Estimates for ideal, clean interfaces

the CuS(0001) [P63/mmc]/NdSb(100) [Fm-3m] interface was studied in estimated r2SCAN+rVV10, where its separation work equals 1.5 J/m².